ML-r²SCAN with hybrid band edges gives the Sr0.6Si0.4O1.02N0.25/4H-SiC insulator-semiconductor interface (remark: a learned potential made the glass; this method failed a lab check) an electron barrier height of 0.67 eV.
ML-r²SCAN with hybrid band edges predicts that the Ba0.6Si0.4O1.2N0.13/InP insulator-semiconductor interface (remark: a learned potential made the glass; this method failed a lab check) has an electron barrier height of 2.51 eV.
ML-r²SCAN with hybrid band edges gives the La2Ti2O7/Ge insulator-semiconductor interface (remark: a learned potential made the glass; this method failed a lab check) an electron barrier height of 2.25 eV.
ML-r²SCAN with hybrid band edges gives the Hf0.7Er0.3O2.15/Si insulator-semiconductor interface (remark: a learned potential made the glass; this method failed a lab check; 4f levels left out) an electron barrier height of 1.58 eV.
ML-r²SCAN with hybrid band edges predicts that the Ho0.7Ba0.3O0.82N0.35/GaN insulator-semiconductor interface (remark: a learned potential made the glass; this method failed a lab check; 4f levels left out) has an electron barrier height of 0.63 eV.
ML-r²SCAN with hybrid band edges predicts that the Mg0.8Ga0.2O1.1/4H-SiC insulator-semiconductor interface (remark: a learned potential made the glass; this method failed a lab check) has an electron barrier height of -0.40 eV.
ML-r²SCAN with hybrid band edges gives the N0.7Y0.3O2.2/GaN insulator-semiconductor interface (remark: a learned potential made the glass; this method failed a lab check) an electron barrier height of 2.29 eV.
ML-r²SCAN with hybrid band edges predicts that the Y0.7Zr0.3O1.41N0.16/ML MoTe2 insulator-semiconductor interface (remark: a learned potential made the glass; this method failed a lab check) has an electron barrier height of 2.56 eV.
ML-r²SCAN with hybrid band edges gives amorphous Sc0.9Hf0.1O1.13N0.28 on 4H-SiC (remark: a learned potential made the glass; this method failed a lab check) an electron barrier height of 0.22 eV.
ML-r²SCAN with hybrid band edges predicts that the Ga0.5Si0.5O1.5N0.17/GaN insulator-semiconductor interface (remark: a learned potential made the glass; this method failed a lab check) has an electron barrier height of 1.95 eV.
ML-r²SCAN with hybrid band edges gives amorphous Si0.9Al0.1O1.19N0.51 on monolayer WSe2 (remark: a learned potential made the glass; this method failed a lab check) an electron barrier height of 1.89 eV.
ML-r²SCAN with hybrid band edges gives the BO1.09P0.27/GaN insulator-semiconductor interface (remark: a learned potential made the glass; this method failed a lab check) an electron barrier height of 4.13 eV.